Al3Sr7K3Ge6C3 (P4/mmm) / ML-r2SCAN+rVV10, quasi-harmonic to first order / r2SCAN-calculated average linear thermal expansivity at T = 300 K 15.1 ppm/°C
GaCa6Li8Si7N17 (C2/m) / ML-r2SCAN, quasi-harmonic to first order / r2SCAN-calculated average linear thermal expansivity at T = 300 K 9.9 ppm/°C